Surrogate-model predictions

L21 Co2FeSi (110) on orthorhombic CaTiO3 (001) by surrogate r²SCAN+rVV10 (remark: this method failed a lab check: work of separation) -> ideal work of separation 1.7 J m⁻²
WC-type MoP (10-10) on rhombohedral NaRhO2 (10-14) by surrogate r²SCAN+rVV10 (remark: this method failed a lab check: work of separation) -> ideal work of separation 1.7 J m⁻²
Pm-3m MgAu(111) on I-42d CuInS2(110) by surrogate r²SCAN+rVV10 (remark: this method failed a lab check: work of separation) -> ideal work of separation 1.3 J m⁻²
P4/nmm BiOCl(001) on Cmcm SnSe(010) by surrogate r²SCAN+rVV10 -> ideal work of separation 0.3 J m⁻²
Fm-3m RbI(110) on P42/nmc ZrO2(100) by surrogate r²SCAN+rVV10 -> ideal work of separation 0.5 J m⁻²
Pm-3m HoRh(111) on Im-3m Li(100) by surrogate r²SCAN+rVV10 -> ideal work of separation 2.1 J m⁻²
orthorhombic Zr3AlN (010) on rhombohedral CuInO2 (01-12) by surrogate r²SCAN+rVV10 (remark: this method failed a lab check: work of separation) -> ideal work of separation 3.9 J m⁻²
orthorhombic PdSe2 (001) on orthorhombic SrZrO3 (101) by surrogate r²SCAN+rVV10 -> ideal work of separation 0.6 J m⁻²
hexagonal Zn (0001) on cubic MgTe2 (100) by surrogate r²SCAN+rVV10 (remark: this method failed a lab check: work of separation) -> ideal work of separation 0.5 J m⁻²
hexagonal Tm (0001) on α-Cr2O3 (01-12) by surrogate r²SCAN+rVV10 (remark: this method failed a lab check: work of separation) -> ideal work of separation 3.5 J m⁻²
cubic LaPb3 (100) on tetragonal Ni2B (101) by surrogate r²SCAN+rVV10 -> ideal work of separation 2.6 J m⁻²
hexagonal WB2 (0001) on tetragonal Dy2O2Te (103) by surrogate r²SCAN+rVV10 (remark: this method failed a lab check: work of separation) -> ideal work of separation 2.4 J m⁻²
cubic LaPd3 (100) on orthorhombic AuSn4 (110) by surrogate r²SCAN+rVV10 -> ideal work of separation 2.8 J m⁻²
CrB-type TaB (010) on fcc Pb (100) by surrogate r²SCAN+rVV10 -> ideal work of separation 3 J m⁻²
I-4 ZnGa2Te4(100) on Fm-3m NaBr(100) by surrogate r²SCAN+rVV10 -> ideal work of separation 0.2 J m⁻²
orthorhombic V2C (111) on L10 NbIr (101) by surrogate r²SCAN+rVV10 -> ideal work of separation 4.4 J m⁻²
tetragonal YSi2 (001) on tetragonal Hf2Si (211) by surrogate r²SCAN+rVV10 -> ideal work of separation 3.1 J m⁻²
Au (001) on WO3 (010) by surrogate r²SCAN+rVV10 (remark: this method failed a lab check: a work of adhesion's change between two substrates) -> ideal work of separation 0.4 J m⁻²
tetragonal Mo5Si3 (101) on monoclinic TaSb2 (10-1) by surrogate r²SCAN+rVV10 -> ideal work of separation 2.4 J m⁻²
α-W (110) on cubic CuBr (111)A by surrogate r²SCAN+rVV10 (remark: this method failed a lab check: work of separation) -> ideal work of separation 1.7 J m⁻²
cubic RbH (100) on stannite Cu2CdGeTe4 (001) by surrogate r²SCAN+rVV10 -> ideal work of separation 0.7 J m⁻²
tetragonal TaO2 (101) on rock-salt MgO (100) by surrogate r²SCAN+rVV10 (remark: this method failed a lab check: work of separation) -> ideal work of separation 1.1 J m⁻²
face-centered cubic Ni (100) on rhombohedral Y2C (10-14) by surrogate r²SCAN+rVV10 -> ideal work of separation 3 J m⁻²
P63/mcm Ti5Si3(0001) on R-3m MgAl2Se4(0001) by surrogate r²SCAN+rVV10 (remark: this method failed a lab check: work of separation) -> ideal work of separation 0.7 J m⁻²